Estimates, from a fitted model

Table. ML-estimated Debye temperature [kelvin].
Li0.3Nb0.95V0.05Te2: 193
TiFe1.22Ni0.78Al: 558
CaCu2Sb2: 234
Li8Bi2NiO10 (C2/m, no. 12): 453
YbGe2Ir2: 229
PClO2F6: 204
Li3Zr2Al3Si5: 538
YPd6Sn6: 250
Ca3Bi2: 189
Mg7Ta3Cr: 310
DyAgSBr2: 170
Al19.66V2Ge0.54: 441
Co2Ni(AsO4)2: 439
Pd5Si2P: 271
Au2Ru: 237
GdRu3Si2: 393